{"compound": "rhombohedral Na2KGdBr6", "space_group": "R3, rhombohedral", "method": "ML-r2SCAN+rVV10 shifted to the HSE06 gap", "onset of direct absorption at 1 per μm [eV]": 5.6}